# Learned estimates of DFT results for real and hypothetical materials

Q: What does ML-r2SCAN+rVV10 give for I4/mmm Ca4Sb2O(001) on I-42d CuGaSe2(101), fit 2 (remark: this method failed a lab check)?
A: The work per unit area to separate the interface into two free surfaces is 0.61 J/m2.

Q: What does ML-r2SCAN meta-GGA give for RbCu2VTe4 in Ama2, No. 40?
A: The formation energy is -0.56 eV/atom.

Task: estimate the ML-r2SCAN+rVV10 result for the (100) surface of Sc4IrTe2Se in P2/m, No. 10.
Answer: surface energy per unit area 0.89 J/m2

Task: estimate the ML-r2SCAN+U result for the (10-11) surface of Mg2Zr3S8 in P63mc, No. 186.
Answer: ionization potential 6.15 eV

Task: estimate the ML-HSE06 hybrid DFT result for Sr3Ge2O6(O2) in C2/m, No. 12.
Answer: formation energy -2.19 eV/atom

Q: What does ML-HSE06 with spin–orbit coupling give for the junction between In0.1875Al0.625Ga0.1875As and AlxGa1−xAs (x = 0.5625), coherently strained to (110)-oriented GaAs (remark: this method failed a lab check)?
A: The valence band lineup (In0.1875Al0.625Ga0.1875As measured from Al0.5625Ga0.4375As) is 0.07 eV.

Q: What does ML-r2SCAN meta-GGA give for a-Si0.61Y0.29Ti0.1O1.17N0.46 (remark: a learned potential made the glass)?
A: The energy of formation per atom is -2.63 eV/atom.

Q: What does ML-r2SCAN with HSE06's shift give for amorphous La24Se7S69 (remark: a learned potential made the glass; this method failed a lab check)?
A: The predicted optical band gap (Tauc) is 2.41 eV.

Task: estimate the ML model of a dielectric-dependent hybrid with spin–orbit coupling result for the junction between sodium niobate and lead titanate, coherently strained to (001)-oriented SrZrO3 (remark: this method failed a lab check).
Answer: valence band lineup (NaNbO3 measured from PbTiO3) -0.71 eV

Q: What does ML-r2SCAN+rVV10 give for the (111) surface of NpSnAs in P4/nmm, No. 129?
A: The work function φ is 3.87 eV.

Q: What does ML-r2SCAN+rVV10 give for P6/mmm NbB2(10-11) on F-43m ZnS(110) (remark: this method failed a lab check)?
A: The work per unit area to separate the interface into two free surfaces is 0.93 J/m2.

Task: estimate the ML-r2SCAN+rVV10 result for Ba4Ge2TeSe11 in Iba2, No. 45.
Answer: hole mass 1.48 m_e

Q: What does ML-r2SCAN meta-GGA give for the (110) surface of TaZr4 in I4/m?
A: The work function φ is 3.36 eV.

Task: estimate the ML-r2SCAN meta-GGA result for BaCaTm4O8 in P-31m, No. 162.
Answer: shear modulus 70 GPa

Q: What does ML-HSE06 hybrid DFT give for CaFe3O6 in R-3, No. 148?
A: The predicted VBM–CBM gap is 0.86 eV.

Q: What does ML-HSE06 hybrid DFT give for amorphous Al77Si19Y4 oxide (remark: a learned potential made the glass)?
A: The predicted band gap including tail states is 5.42 eV.

Q: What does ML-r2SCAN meta-GGA give for the Pd2B/gallium antimonide (110) metal-semiconductor junction?
A: The interfacial energy is 0.15 J/m2.

Task: estimate the ML-r2SCAN+rVV10 result for Pd2IrS6 in C2/m, No. 12.
Answer: shear modulus 27.4 GPa

Q: What does ML-HSE06 with spin–orbit coupling give for the junction between Si1−xGex (x = 0.5625) and B1−xGex (x = 0.21875), coherently strained to (110)-oriented AlAs (remark: this method failed a lab check)?
A: The valence band lineup (Si0.4375Ge0.5625 measured from B0.78125Ge0.21875) is 0.35 eV.

Q: What does ML-r2SCAN meta-GGA give for Cs2Ge2Ga3P in C2, No. 5?
A: The κL (avg., isotopically pure, 300 K, r2SCAN-BTE) is 1.87 W/m-K.

Task: estimate the ML-r2SCAN+rVV10 result for the (11-20) surface of ordered CdTe0.2S0.8 in P3m1, No. 156.
Answer: ionization potential 5.58 eV

Q: What does ML-DFT (PBEsol) give for the (101) surface of Ca5PtSi2 in I4/mcm?
A: The surface energy per unit area is 0.77 J/m2.

Task: estimate the ML-r2SCAN+rVV10 result for amorphous Si61Al24Ca15 oxide (remark: a learned potential made the glass).
Answer: gravimetric density 2.52 g cm⁻³

Q: What does ML-r2SCAN+rVV10 give for tetragonal tungsten trioxide (001) with a hexagonal niobium nitride (10-10) overlayer (remark: this method failed a lab check)?
A: The work per unit area to separate the interface into two free surfaces is 0.39 J/m2.

Q: What does ML-r2SCAN meta-GGA give for W77Al18Ta5 metallic glass (at.%) (remark: a learned potential made the glass)?
A: The gravimetric density is 15.93 g cm⁻³.

Task: estimate the ML-r2SCAN meta-GGA result for the (101) surface of Bi4IrPdPt in I-42m, No. 121.
Answer: hydrogen adsorption energy calculated with the r²SCAN functional -0.30 eV

Q: What does ML-r2SCAN+rVV10 give for a bismuth(0001)/Al-terminated titanium aluminum carbide 312 (0001) (312 MAX structure) stack (remark: this method failed a lab check)?
A: The reversible work per unit area to separate the interface into two free surfaces is 0.79 J/m2.

Q: What does ML-r2SCAN+rVV10 give for PtTi2Te6 in P-31m?
A: The formation energy is -0.63 eV/atom.

Q: What does ML-HSE06 with spin–orbit coupling give for the junction between InxGa1−xAs (x = 0.5) and In0.5Al0.5As0.5Sb0.5, coherently strained to (001)-oriented InP (remark: this method failed a lab check)?
A: The conduction band lineup (In0.5Al0.5As0.5Sb0.5 measured from In0.5Ga0.5As) is 0.78 eV.

Task: estimate the ML-r2SCAN meta-GGA result for FeLiZn4 in C2/m, No. 12.
Answer: Drude plasma energy ħΩ_p 4.85 eV

Task: estimate the ML-r2SCAN+rVV10 result for silica(100) (I-42d) with a tetragonal tungsten disilicide (001) overlayer (remark: this method failed a lab check).
Answer: work per unit area to separate the interface into two free surfaces 2.28 J/m2

Q: What does ML-r2SCAN+rVV10 give for cubic potassium bromide (100) with a cubic cobalt monosilicide (100) overlayer (remark: this method failed a lab check)?
A: The work per unit area to separate the interface into two free surfaces is 0.49 J/m2.